Approximate values: calculated results with some random noise added.

Result for the Sc–B complex (Sc_{Al}–B_{Al}) in 2H-AlN, approximate DFT-HSE06 level, (+/0) donor level below the conduction band: 5.1 eV.
Approximate DFT-HSE06 | Sb replacing As at the interface between Al0.25Ga0.75As and the GaAs(001) substrate (1.56×10¹⁴ per cm²) | relative energy (As site in bulk-like Al0.25Ga0.75As vs. main interface site) | 0.08 eV
Our approximate DFT-HSE06 estimate of the (0/-) acceptor level below the conduction band for As on Si's site next to S on O's site in alpha-quartz SiO2 (P3221) is about 3.41 eV.
In the approximate r²SCAN (Ansatz, on a learned potential's structure, coarse mesh) description of a Σ = 7 (123) CSL boundary in molybdenum with its crowded site vacant in a 2-fold cell, the segregation energy per defect is about -1.81 eV.
Based on approximate DFT-HSE06, the (+/0) donor level above the valence band for the Li–Al complex (Li_{Ga}–Al_{Ga}) in beta-Ga2O3 is estimated at 0.96 eV.
The p-type Schottky barrier obtained with approximate r²SCAN with HSE06 band edges for a Zr2Pd/AlGaN2 (0001) stack (remark: this method failed its lab check) is 2.9 eV.
Question: For the Nb–Cl complex (Nb_{Mo}–Cl_{S}) in 2H-MoS2, what is the pair binding energy (isolated defects minus complex) for Cl_{S}^+ + Nb_{Mo}^- -> (Cl_{S}-Nb_{Mo})^0 in approximate DFT-HSE06? Answer: 0.8 eV.
For a film of orthorhombic Ir3Si4 (100) on rhombohedral NaTmS2 (10-11) (remark: this method failed a lab check: a barrier's change between two metals on one substrate; 4f levels left out), the approximate r²SCAN+rVV10 with HSE06 band edges p-type Schottky barrier is about 2.44 eV.
With exchange and correlation described by approximate r²SCAN+rVV10 with HSE06 band edges, the conduction band lineup (film measured from the substrate) for tetragonal InGaAs2 (112) [zincblende (110)] with a monoclinic Ba3As14 (010) overlayer is about 0.54 eV.
Q: What is the approximate DFT-HSE06 pair binding energy (isolated defects minus complex) for Fermi level at the conduction band minimum for Al on B's site next to C on N's site in h-BN (P63/mmc) (remark: some electrons of Al_B(-2) may be the host's own)? A: about -0.7 eV.
For Au hopping between interstitial positions in rutile O2Sn (q = +3), approximate DFT-r2SCAN gives the upper-bound estimate of the three-dimensional migration energy barrier as about 1.28 eV.
The approximate DFT-r2SCAN diffusivity activation energy EA for Au migration by the vacancy mechanism in Rh (Fm-3m, fcc, on Rh's site, paired with a vacancy of Rh) is 3.33 eV.
Note on the O–B complex (O_{C}–B_{C}) in 3C-CSi: lowest energy found relative to the nearest-neighbour configuration for defects 4.36 Å apart in charge state +1 with approximate DFT-r2SCAN is 0.48 eV.
With the approximate DFT-r2SCAN functional, the energy to transfer the dopant from the In0.5Al0.5P interior to the interface for Cd replacing Al, Ga or In at the interface of In0.5Al0.5P grown on (001) In0.5Ga0.5P (0.78×10¹⁴ per cm²) works out to about -0.09 eV.
In approximate DFT-r2SCAN, the energy to transfer the dopant from the Si0.5Ge0.5 interior to the interface associated with Pb in place of Ge or Si at the interface of Si0.5Ge0.5 on Si(001) (0.84×10¹⁴ per cm²) (remark: the alloy is an ordered stand-in) is about 0.01 eV.
The approximate DFT-r2SCAN value of the energy to transfer the dopant from the Si0.25Ge0.75 interior to the interface for tin replacing germanium or silicon at the interface between the Ge layer and the Si0.25Ge0.75(001) substrate (1.59×10¹⁴ per cm²) (remark: the alloy is an ordered stand-in) is about -0.02 eV.
